Approximate values from a learned model for known or invented materials:

Within ML-r2SCAN+rVV10, C2H6SeI2 [C2/c] is found to have a predicted minimum direct band gap of 1.9 eV.